These calculated values have been blurred a little, so none is exact.

The entry for O (interstitial) at the boundary between the Si0.5Ge0.5 layer and the underlying Si(111) (1.95×10¹⁴ per cm²) (remark: the alloy is an ordered stand-in) records the approximate r2SCAN meta-GGA segregation energy (from the interior of Si) as about -0.26 eV.
Turning to S in place of Ge or Si at the interface of Si0.75Ge0.25 on Si(110) (1.19×10¹⁴ per cm²) (remark: the alloy is an ordered stand-in), the approximate HSE06 hybrid DFT segregation energy (from the interior of Si) amounts to -0.09 eV.
For the Si0.5Ge0.5/Ge(001) heterojunction with an interfacial Ge or Si atom replaced by Pb (1.55×10¹⁴ per cm²) (remark: the alloy is an ordered stand-in), the approximate HSE06 hybrid DFT segregation energy (from the interior of Ge) is 0.01 eV.
Here the segregation energy (from the interior of Al0.5Ga0.5As) for Sb replacing As at the interface between Al0.5Ga0.5As and the GaAs(001) substrate (1.56×10¹⁴ per cm²) is given by approximate r2SCAN meta-GGA as -0.19 eV.
The short answer is that the approximate r2SCAN meta-GGA segregation energy (from the interior of Ge) for O as an interstitial at the interface of GaAs on Ge(110) (1.46×10¹⁴ per cm²) is about -0.2 eV.
Within the approximate HSE06 hybrid DFT approximation, the segregation energy (from the interior of In0.25Ga0.75N) for interfacial Zn occupying Ga or In lattice sites in the In0.25Ga0.75N/GaN(0001) heterostructure (2.85×10¹⁴ per cm²) takes the value 0.11 eV.
[approximate r2SCAN meta-GGA] The segregation energy (from the interior of In0.5Al0.5As) for interfacial Bi occupying As or P lattice sites in the In0.5Al0.5As/InP(001) heterostructure (1.43×10¹⁴ per cm²) is -0.16 eV.
In the case of interfacial Be occupying Al or In lattice sites in the In0.5Al0.5As/InP(001) heterostructure (1.43×10¹⁴ per cm²), the segregation energy (from the interior of InP) from approximate r2SCAN meta-GGA is -0.1 eV.
Approximate r2SCAN meta-GGA puts the segregation energy (from the interior of Si) for substitutional Mg on Ge or Si sites at the Si0.5Ge0.5/Si(110) interface (1.19×10¹⁴ per cm²) (remark: another sort of site lies lower; the alloy is an ordered stand-in) at about -0.5 eV.
The table lists the approximate r2SCAN meta-GGA segregation energy (from the interior of Si) for substitutional Se on Ge or Si sites at the Si0.75Ge0.25/Si(001) interface (0.84×10¹⁴ per cm²) (remark: the alloy is an ordered stand-in) as -0.01 eV.
The approximate HSE06 hybrid DFT result for the segregation energy (from the interior of GaAs) of interfacial Mn occupying Al or Ga lattice sites in the Al0.5Ga0.5As/GaAs(001) heterostructure (1.56×10¹⁴ per cm²) is about -0.03 eV.
Turning to Na as an interstitial at the interface of Si0.5Ge0.5 on Si(111) (0.65×10¹⁴ per cm²) (remark: the alloy is an ordered stand-in), the approximate r2SCAN meta-GGA segregation energy (from the interior of Si0.5Ge0.5) amounts to about -0.01 eV.
Result for the O interstitial at the interface between Ge and the Si(001) substrate (1.69×10¹⁴ per cm²) (remark: a nearly equal site gives another shift), approximate r2SCAN meta-GGA level, segregation energy (from the interior of Si): about -0.05 eV.
